Calculated results with some random noise added

According to approximate HSE06, the nearest-neighbour configuration of a single Ca atom replacing Hf and the C_O substitutional defect in monoclinic HfO2 has a transition level above valence band (-1/-3) of 3.89 eV.